According to ML-r²SCAN, K$_2$GeO$_3$ in P2$_1$2$_1$2$_1$ has a net moment of 0.00 μB per atom.
At the ML-r²SCAN level, La2AlMoN5 in P21/m shows a net moment of 0.00 μB per atom.
According to ML-r²SCAN, PdRu$_3$ in Immm has a net moment of 0.00 μB per atom.
At the ML-PBEsol level, PrTiMn$_4$ in F$\bar{4}$3m (remark: 4f moments left out) shows a net moment of 0.00 μB per atom.
According to ML-r²SCAN, V$_2$Co$_2$Si in Cmmm has a net moment of 0.00 μB per atom.
At the ML-r2SCANh level, Ag$_8$Ga$_7$BSe$_8$Te$_8$ in P1 shows a net moment of 0.00 μB per atom.
At the ML-r2SCAN+U+rVV10 level, MgTiO$_3$ in Cmcm shows a net moment of 0.00 μB per atom.
According to ML-PBEsol, AuCu$_2$Te$_2$ in P$\bar{3}$1c has a net moment of 0.00 μB per atom.